Estimates for ideal, clean interfaces

formula, method, remark, ideal work of separation [J/m2]
Mo2N(001) [I4_1/amd]/Co2Al9(001) [P2_1/c] interface, estimated r2SCAN+rVV10, -, 3.46
YbIn(110) [Pm-3m]/LaPb3(100) [Pm-3m] interface, estimated r2SCAN+rVV10, -, 1.44
TiB2(0001) [P6/mmm]/AlAs(111)B [F-43m] interface, estimated r2SCAN+rVV10, this method failed a lab check: work of separation, 3.68
C(0001) [P6_3/mmc]/Ba2Bi2O5(10-1) [P2_1/c] interface, estimated r2SCAN+rVV10, this method failed a lab check: work of separation, 0.34